Estimates, from a fitted model

For each compound: ML-estimated volume per atom [Å³]; ML-estimated Debye temperature θ_D [K]
Li2Si4SnH4O13: 10.65 514
TbSi12Ir4: 15.18 393
Ba2As12H12C3O6: 16.18 218
CdRb2N12: 17.08 219
Sr2As2Bi2O: 26.7 170
TmNaS2O8: 12.55 390
TlSnCl3: 29.5 140
Fe7Ba2Na7F32 [Fddd]: 13.74 347
Gd2AlCrO6: 10.92 539
AuTlS: 24.9 111
Ca2RbO15: 15.36 271
K3EuC3O9: 14.32 324
NiIrF6: 12.22 270
LaSeBr: 29.6 205
SnCuO2: 14.78 297
Zn2Sr2Sb2O: 23.8 245
Sm2OCl4: 22.4 241
Ag6CoSI6: 29.1 117
Al5CuO10Yb: 9.88 656
CuNiP2O7: 10.67 477
NdP2Pd: 18.84 325
Gd0.05Y0.95: 33.0 232
Pd16Be33Mg4: 10.69 487
NaInAs1.5P0.5O7: 12.82 405
H5InNO7Se2: 11.10 289
Sn2K2S5: 26.9 208
MgCs3Cl5: 33.6 161
KC3O3F3: 13.20 236
CoBaCO3F2: 12.53 360
La2ZnPdO5: 13.37 376
Zr3Er3O10I: 14.51 416
ScP2H4NO7: 10.65 454